Estimates only: a machine-learned model predicted what each named method would give, and no value below is a calculation or measurement. Some random noise has been added.

The ML-r2SCAN value of the relaxed work of adhesion for the Sn(100)/RuSi(110) (caesium chloride structure) interface after the addition of C at a coverage of 1/2 ML (remark: not checked against measurements) is 1.29 J/m2.
If you need the impurity-modified work of separation for Pd(001) in contact with O-ended PtCoO2(0001) (delafossite structure) across an interface containing H at 4.9 atoms per nm² (remark: not checked against measurements), ML-r2SCAN gives 0.7 J/m2.
For one Ta atom in an interstitial position held at a vacancy decorated with one P on adjacent substitutional sites in silicon, the capture energy (drop in energy on adding one neutral interstitial to the neutral cluster) at the ML-HSE06 level of theory is about 3.2 eV.
The ML-r2SCAN+rVV10 functional places the work of adhesion (energy per area to part the interface into relaxed surfaces, leaving the impurity where the energy is lower) for the In(101)/baddeleyite-type HfO2(-111) interface with 1.2e15 atoms/cm² of C (remark: this method failed a lab check: a work of adhesion's change between two substrates) at 0.61 J/m².
Using ML-r2SCAN+rVV10, we find that the relaxed work of separation (impurity left on the energetically preferred surface) for the TiN(001)/rhenium diboride-type ReB2(11-20) junction incorporating an amount of H equivalent to 0.38 ML (remark: this method has passed no lab check, and failed one on pairs that react) is 1.5 J/m².
The ML-HSE06 prediction for the cumulative binding energy of the vacancy-dopant cluster SbS3V in Ge (remark: all defects neutral) is 7.9 eV.
Note that the ML-r2SCAN segregation energy per atom (most stable interface position minus a position inside the semiconductor) for Zn at an interstitial site at the TiCu2Al (relaxed from COD 1541231)/Ge(111) interface (remark: an idealized interface) is -2.2 eV.
The ML-HSE06 pairing energy (isolated neutral defects minus neutral pair, positive if bound) for substitutional Se in the first coordination shell of the Ta-on-Si substitution in Si (Fd-3m) is 1.4 eV.
Turning to ZrSi on Si(110) with Co at an interstitial site at the interface (remark: an idealized interface), the ML-r2SCAN dopant segregation energy (positive if the dopant prefers the semiconductor interior to every interface site) amounts to about -2.5 eV.
If ML-r2SCAN is used for a film of Ir(111) on ZnO(10-10) (wurtzite structure) with 4.0 atoms of H per square nanometre at the interface (remark: not checked against measurements), the resulting work of separation is 1.21 J/m2.
The pair binding energy obtained with ML-HSE06 for the Mo_i defect and Zr on the Ti sublattice on neighbouring sites in rutile TiO2 (remark: all defects neutral) is 0.8 eV.
For a complex of one Ca atom in place of a host Si atom and the H interstitial at nearest-neighbour separation in SiGe (F-43m) (remark: all defects neutral), the defect-defect binding energy at the ML-HSE06 level of theory is 2.3 eV.
System: one Hf atom in an interstitial position sitting between the Nb3Pt film and the Si(001) surface (remark: an idealized interface); functional: ML-r2SCAN; bulk-to-interface segregation energy: about -3.0 eV.
Using ML-r2SCAN, we find that the energy of segregation (dopant at the optimal interface site minus dopant in the semiconductor) for the YIr (relaxed from COD 1523282)/Si(001) interface with a single C atom replacing Si (remark: an idealized interface) is about -0.5 eV.
In the case of substitutional Sn on the Ge site adjacent to a substitutional Mn atom in germanium (remark: all defects neutral), the binding energy from ML-HSE06 is 0.3 eV.
According to ML-r2SCAN+rVV10, the relaxed work of adhesion for the Be(0001)/B-ended aluminium diboride-type TaB2(0001) junction incorporating 5.2 atoms of Ti per square nanometre (remark: this method has passed no lab check, and failed one on pairs that react) equals about 2.51 J/m².
